Estimates for ideal, clean interfaces

pyrite-type PdSb2(111)/B2 TmTl(111) junction by estimated r2SCAN+rVV10 => W_sep 2.72 J m⁻²
P4/mmm Sr2Nb5O9(001) on Pnma Ca2SiO4(100) by estimated r2SCAN+rVV10 (remark: this method failed a lab check: work of separation) => W_sep 1.08 J m⁻²
Pm-3m YAg(110) on Pm-3m TbZn(111) by estimated r2SCAN+rVV10 => W_sep 2.23 J m⁻²
rhombohedral CdCN2(11-20)/rhombohedral CaPdF6(01-12) junction by estimated r2SCAN+rVV10 => W_sep 0.85 J m⁻²